# Learned estimates of DFT results (not calculations)

ML-DFT-r2SCAN run on Sr2Pt8Si (strontium platinum silicide) [No. 38] finished: least unscreened plasma energy over polarisations = 2.91 eV
ML-DFT-r2SCAN run on Ti2Ni3Ge (titanium nickel germanide) [No. 194] finished: least unscreened plasma energy over polarisations = 2.58 eV
ML-DFT-r2SCAN run on Rh3Pd2Al4 [C2/m] finished: least unscreened plasma energy over polarisations = 3.99 eV
ML-DFT-r2SCAN run on Zr3Fe4Co6Ge3Au3 [P-3m1] finished: least unscreened plasma energy over polarisations = 1.88 eV
ML-r2SCAN+rVV10 run on La6AsTe5 [C2/m] finished: least unscreened plasma energy over polarisations = 3.28 eV
ML-DFT-r2SCAN run on YTi2Po [P4/mmm] finished: least unscreened plasma energy over polarisations = 2.01 eV
ML-DFT-r2SCAN run on Sn2SiSe [No. 59] finished: least unscreened plasma energy over polarisations = 2.40 eV
ML-DFT-r2SCAN run on V8MoTc2 intermetallic [No. 12] finished: least unscreened plasma energy over polarisations = 5.09 eV
ML-DFT-r2SCAN run on Zr6CrSn2 intermetallic [No. 189] finished: least unscreened plasma energy over polarisations = 1.62 eV
ML-DFT-r2SCAN run on Ba2Ni6SiB [No. 166] finished: least unscreened plasma energy over polarisations = 1.81 eV
ML-DFT-r2SCAN run on WRh2Pt [P4/mmm] finished: least unscreened plasma energy over polarisations = 4.47 eV
ML-r2SCAN+rVV10 run on Ge2Te2Pd18Se3 [Cmc21] finished: least unscreened plasma energy over polarisations = 1.60 eV